These calculated values have been blurred a little, so none is exact

crystal	space group	system	functional	result
bixbyite indium(III) oxide	Ia3̄, cubic	v_In-mediated Y_In diffusion, q=-3	approximate r²SCAN	migration barrier for 3D percolation 2.57 eV
germanium (Ge)	-	complex of bismuth at a substitutional site and fluorine in an interstitial position	approximate HSE	pair binding energy (positive if bound) for Bi_Ge⁺¹ + Fᵢ⁻¹ → (Bi_Ge–Fᵢ)⁰ 0.61 eV